Properties predicted by machine learning for materials that may not exist (not calculations).

## Sc4Bi2NTe (P2/m)
ML-r2SCAN+rVV10 results
ΔHf: -1.19 eV per atom

## Ba₂Bi₂O₅ (P2₁/m), Bi vacancy defect
ML-r2SCAN with HSE06 band edges results
remark: further charges may be stable
ε(1+/0) − Ev: 1.13 eV

## P212121 GeF2(100) on Immm K2PtS2(001)
ML-r2SCAN+rVV10 with HSE06 band edges results
ΔEv (GeF₂ relative to K₂PtS₂): -2.44 eV

## Cu₃Au(111)–Li₃PO₄(010) interface
ML-r2SCAN+rVV10 with HSE06 band edges results
electron Schottky barrier: 4.56 eV

## a-Si₀.₅Y₀.₅O₁.₇₅
ML-DFT (r2SCAN) results
remark: a learned potential made the glass
energy of formation per atom: -3.38 eV per atom

## FrCrSnS₄ (C2/m)
ML-r2SCAN+rVV10 results
hole mass: 2.05 m_0

## Ag₂HgGeS₄ (001) (I-42m), from the bulk band edges
ML-DFT (r2SCAN) results
VBM depth below vacuum: 5.22 eV

## Cs3KCe2S6 (C2/m)
ML-r2SCAN+rVV10 results
predicted energy band gap: 1.40 eV